These calculated values have been blurred a little, so none is exact.

Going by approximate HSE06, the segregation energy (from the interior of Si) for the Si0.75Ge0.25/Si(110) heterojunction with B on an interfacial Ge or Si site (1.19×10¹⁴/cm²) (remark: the alloy is an ordered stand-in) should be about -0.15 eV.
Estimated binding energy (positive if they attract) (between neutral defects) for P on Te's site next to interstitial H in ZnTe (F-43m) (approximate HSE06): about 3.21 eV.
In the case of I4/mmm MoSi2(001)/Fm-3m BaTe(100) (remark: this method failed a lab check: a barrier's change between two metals on one substrate), the hole barrier from approximate r2SCAN+rVV10 with HSE06 band edges is about 1.1 eV.
With approximate r2SCAN, the lowest energy found relative to the nearest pair (charge +4, 4.24 Å apart) for an oxygen divacancy (V_O–V_O) in cubic scandium oxide is -0.14 eV.
With the approximate HSE06 functional, the segregation energy (from the interior of AlN) for interstitial Cl at the AlN/GaN(0001) interface (2.85×10¹⁴/cm²) works out to about -0.39 eV.
In the approximate HSE06 description of migration of the sulfur interstitial in rutile tin dioxide (P42/mnm, 2+ charge state), the migration barrier (along [0 0 1]) is about 1.77 eV.
We report the approximate r2SCAN partition energy (inside Al0.25Ga0.75N less inside GaN) for Ge in place of Al or Ga at the interface of Al0.25Ga0.75N on GaN(0001) (2.85×10¹⁴ per cm²) as -0.03 eV.
The approximate r2SCAN value of the partition energy (inside Si0.5Ge0.5 less inside Ge) for P in place of Ge or Si at the interface of Si0.5Ge0.5 on Ge(001) (1.55×10¹⁴ per cm²) (remark: the alloy is an ordered stand-in) is about -0.25 eV.
Property: lowest energy found relative to the nearest pair (charge -3, 4.09 Å apart); system: C on O's site next to Ga on Hf's site in HfZrO4 (Pc, an ordered alloy); approximate r2SCAN value: 0.43 eV.
Within the approximate HSE06 approximation, the migration barrier (in all three dimensions) for migration of the lanthanum interstitial in AlAs (aluminum arsenide) (3+ charge state) (remark: In r2SCAN a form with the displaced host atom further from the guest, or the host further rearranged, lies up to 0.2 eV below the lowest compact form) takes the value about 0.26 eV.
The entry for the TaN/Ga2AsSb(110) metal-semiconductor junction (remark: this method failed a lab check: a barrier's change between two contacts on one III–V crystal; this method failed a lab check: a barrier's change between two nitrides or other such compounds on Si or Ge) records the approximate r2SCAN with HSE06 band edges electron barrier as -0.31 eV.
The table lists the approximate r2SCAN energy relative to the main interface site (in place of Ga, in the first atomic layer of GaAs) for Ga- or In-site Sn at the In0.25Ga0.75As-on-GaAs(001) interface (1.56×10¹⁴/cm²) as 0.03 eV.
Going by approximate r2SCAN, the top of the highest hop in which the guest moves for lanthanum-vacancy-assisted migration of lanthanum-site beryllium in hexagonal lanthanum oxide (P-3m1, 4- charge state) (remark: The guest and the vacancy have formal charges of one sign, so they may repel, and be kept together only by the definition) should be about 0.3 eV.
The predicted hole barrier from the lower sheet into the upper for HfSeS on MoSSe (remark: this method failed a lab check: barrier for holes), using approximate r2SCAN+rVV10 with HSE06 band edges, is 0.58 eV.
In the approximate HSE06 description of aluminum-vacancy-assisted migration of aluminum-site hafnium in AlAs (aluminum arsenide) (2- charge state), the top of the highest hop in which the guest moves is about 0.33 eV.
